Properties predicted by machine learning for known or invented materials:

According to ML-r2SCAN+D4, InSbSe (space group Pbam) has a bulk modulus of 20.1 GPa.